Estimates, from a fitted model

For each compound: ML-estimated energy gap [electron-volts]; ML-estimated bulk modulus [GPa]; ML-estimated formation enthalpy [eV/atom]; ML-estimated static dielectric constant
Mg0.7Zn0.3Ni2O3: 3.8 180 -1.7 12
RbTl0.27Cs0.63Br3: 2.2 11.9 -1.5 7.8
Bi0.4Sb1.6Se3: 0.9 35.1 -0.25 100
Mg0.25Ni0.75O (space group Fm-3m): 3.9 184 -1.7 10
K1.94SCu0.06 (space group Fm-3m): 2.1 21.8 -1.3 6.3
Sr3Mn2MoO9: 1.0 142 -2.7 30
KAl5Zn4Se12: 3.0 35.9 -1.1 9
Li2NiSn3Se8 (space group No. 227): 0.74 46.4 -0.63 16